Estimates from a network trained on simulations (not calculations):

1. Y3InTe6 in C2/m: ML-r2SCAN+rVV10, without spin-orbit coupling, averaged at 300 K, over all directions average hole effective mass 0.48 m0
2. RhRe3B4 in Pmm2: ML-r2SCAN bulk modulus 349 GPa
3. orthorhombic La2TiO5(001) deposited on orthorhombic BaZnF4(010): ML-r2SCAN+rVV10 (remark: this method failed a lab check) work of separation W_sep 0.94 J/m²
4. melt-quenched amorphous As0.44S0.56: ML-r2SCAN with HSE06's shift (remark: a learned potential made the glass; this method failed a lab check) predicted E_Tauc 1.98 eV
5. K2MgSiS4 in I-42m, no. 121, antisite Mg on the Si sublattice (MgSi): ML-r2SCAN+rVV10 with HSE06 band edges (remark: further charges may be stable) E(0/−1) - E_VBM 1.35 eV
6. ZrO2 with a Tc3Au overlayer: ML-r2SCAN (remark: a learned potential made the glass; this method failed a lab check) eWF 4.38 eV
7. Ba2SrTeO6 in R-3, no. 148, substitutional C impurity at the O site (CO): ML-DD-RSH-CAM (remark: further charges may be stable) E(0/−1) - E_VBM 4.97 eV
8. PdAlF6 in P-1, no. 2: ML-r2SCAN predicted band gap E_g 0.98 eV
9. tetragonal bilayer Ruddlesden–Popper La3Ni2O7: ML-HSE06 predicted band gap E_g 0.00 eV
10. Si0.8Nd0.2O1.9–GaP interface: ML-r2SCAN with hybrid band edges (remark: a learned potential made the glass; this method failed a lab check; 4f levels left out) conduction band lineup (Si0.8Nd0.2O1.9 measured from GaP) 2.78 eV
11. GeY2 in R-3m, no. 166: ML-r2SCAN+rVV10 bulk modulus 57 GPa
12. Cu2CdSiTeSe3 in Cm, Zn on Si's site: ML-HSE06 (remark: further charges may be stable) E(0/−1) - E_VBM 0.12 eV
13. YIrSn in P2_1, no. 4: ML-r2SCAN free-carrier plasma frequency 2.00 eV
14. melt-quenched amorphous Ge0.5Zn0.29Al0.21O1.605: ML-r2SCAN (remark: a learned potential made the glass) dielectric constant κ (static) 9.3
15. HfGe7O16 in P2, no. 3: ML-r2SCAN heat of formation -2.01 eV per atom
16. melt-quenched amorphous In0.81Mg0.13Al0.06O1.435: ML-r2SCAN+rVV10 (remark: a learned potential made the glass) modulus of elasticity 112 GPa